# Learned estimates of DFT results for materials that may not exist

formula, space group, case, functional, remark, result
SrSiO3, C2/c, interstitial H, "an ML model of the study of a defect (r2SCAN, against HSE06's band edges)", further charges may be stable, "defect formation energy (DFE) with EF at the center of the band gap, under defect-favoring growth conditions 1.12 eV"
Zn2Sn3O8, P63mc, interstitial Ag, "an ML model of the study of a defect (r2SCAN, against HSE06's band edges)", further charges may be stable, "defect formation energy (DFE) with EF at the center of the band gap, under defect-favoring growth conditions 1.07 eV"
BaF2, No. 62, Co_{i}, "an ML model of the study of a defect (r2SCAN, against HSE06's band edges)", further charges may be stable, "defect formation energy (DFE) with EF at the center of the band gap, under defect-favoring growth conditions 3.27 eV"
DyBi2O4Br, No. 123, "Dy_{Bi}, in the growth that favours it most", ML-r2SCAN with HSE06 band edges, further charges may be stable, E_form (EF at midgap) 0.27 eV
Ru2Ge3, No. 60, "Fe_{Ge}, in the growth that favours it most", ML-r2SCAN with HSE06 band edges, further charges may be stable, E_form (EF at midgap) 1.14 eV
orthorhombic silver tetrathiophosphate, "Pmn21, no. 31", "Pr dopant on an Ag site, in the growth regime where the defect forms most readily", ML-r2SCAN with HSE06 band edges, further charges may be stable, E_form (EF at midgap) 2.50 eV
MgSiAsP, Cc, "Sc on Si's site, in the growth that favours it most", ML-r2SCAN with HSE06 band edges, further charges may be stable, E_form (EF at midgap) 2.05 eV
Sb3O3N, No. 166, "N_{Sb}, in the growth that favours it most", ML-r2SCAN with HSE06 band edges, further charges may be stable, E_form (EF at midgap) 3.78 eV
Ba6HfO8, No. 225, Cu_{i}, "an ML model of the study of a defect (r2SCAN, against HSE06's band edges)", further charges may be stable, "defect formation energy (DFE) with EF at the center of the band gap, under defect-favoring growth conditions 1.02 eV"
triclinic La2W2O9, -, Ru_{i}, "an ML model of the study of a defect (r2SCAN, against HSE06's band edges)", further charges may be stable, "defect formation energy (DFE) with EF at the center of the band gap, under defect-favoring growth conditions 0.63 eV"
InF3, No. 167, "Mn_{In}, in the growth that favours it most", ML-r2SCAN with HSE06 band edges, further charges may be stable, E_form (EF at midgap) -0.22 eV
BaAl2Ge2O8, No. 15, "Ru_{i}, in the growth that favours it most", ML-r2SCAN with HSE06 band edges, further charges may be stable, E_form (EF at midgap) 3.28 eV